Approximate values from a learned model for materials that may not exist (not calculations).

bismuth oxybromide monolayer on a chromium (110) electrode; ML-r²SCAN+rVV10; unrelaxed work of separation 0.90 J/m²
NdCu4Ag in F-43m, (110) surface; an ML model of the study of adsorption in HSE06+D4 (starting from r²SCAN's structures); adsorption energy of CO by HSE06+D4 -1.67 eV
In0.125Ga0.875As0.125Sb0.875/InAs0.875Sb0.125 on InAs0.9375Sb0.0625(001); ML-HSE06+SOC (remark: this method failed a lab check); hole barrier from the first layer into the second 0.41 eV
silica (001) (P4$_1$2$_1$2) deposited on copper indium telluride (110); ML-r²SCAN+rVV10 with HSE06 band edges; valence offset (film less substrate) -3.78 eV
TbMgB$_5$O$_{10}$ in P2$_1$/c, no. 14; ML-r²SCAN; electronic permittivity 3.02
BaEuGa4O8 in I-42m, (211) surface; ML-RPBE; adsorption energy of N by RPBE 1.27 eV
MgIn2SnAs4 in I-42m, V on Mg's site; an ML model of the study of a defect (r²SCAN+rVV10, against HSE06's band edges) (remark: further charges may be stable); defect's formation energy in mid-gap, under the growth that favours it 1.08 eV
In$_{0.6875}$Ga$_{0.3125}$As–In$_{0.25}$Al$_{0.75}$As$_{0.8125}$Sb$_{0.1875}$ heterointerface, pseudomorphic on In$_{0.375}$Al$_{0.625}$As(001); ML-HSE06+SOC (remark: this method failed a lab check); hole barrier from the first layer into the second 0.21 eV